Approximate values: calculated results with some random noise added.

Approximate r2SCAN meta-GGA predicts the ΔG_seg at grain boundaries for chlorine in nickel at 750 K to be -1.01 eV.
Approximate HSE06 hybrid DFT predicts the ΔE_seg (Si0.5Ge0.5 bulk → interface) for Sb replacing Ge or Si at the interface between Si0.5Ge0.5 and the Si(001) substrate (1.69×10¹⁴ per cm²) (remark: the alloy is an ordered stand-in) to be about 0.03 eV.
Going by approximate r2SCAN meta-GGA, the binding energy for (F_O-Fe_Ga)^• formed from F_O^• + Fe_Ga^× (energy released on pairing) for a defect pair of substitutional F on the O site and substitutional Fe on the Ga site in beta-gallium sesquioxide should be about 0.4 eV.
Q: What is the approximate r2SCAN meta-GGA partitioning energy (bulk Ge minus bulk Si) for Tl substituting for Ge or Si at the Ge/Si(001) heterointerface (1.69×10¹⁴ per cm²)? A: about -0.51 eV.
Here the solute-vacancy binding energy (positive when binding is favorable) for V_Mo-mediated W_Mo diffusion in bcc molybdenum (Im-3m) is given by approximate r2SCAN meta-GGA as 0.04 eV.
Here the energy difference ΔE (In site in the bulk-like region of InP minus main interfacial site) for Ga- or In-site Zn at the In0.5Ga0.5As-on-InP(001) interface (1.43×10¹⁴ per cm²) is given by approximate r2SCAN meta-GGA as 0.21 eV.
The approximate r2SCAN meta-GGA E_m in the (0 0 1) plane for Pd_i diffusion in bulk 2H-moly disulfide (P63/mmc, neutral charge state) is 0.74 eV.
Property: Schottky barrier to the conduction band; system: a Ta2AlC(0001)/PbSe(100) stack (remark: this method failed a lab check: a barrier's change between two metals on one substrate); approximate r²SCAN+rVV10 with HSE06 band edges value: -0.28 eV.
If you need the valence band offset ΔE_v (positive if lower in the substrate) for Bi2O2Se(112)/BaAl2Te4(100), approximate r²SCAN+rVV10 with HSE06 band edges gives about 0.21 eV.
Approximate r²SCAN (VASP, relaxed) predicts the change in electron Schottky barrier height for S_Si on the film side of the a-Ti0.50(Si,Ge)0.50/Si0.5Ge0.5 contact (wide sample 3, site 23, neighbors: 7 Ti + 1 Ge + 1 Si) to be -0.2 eV.
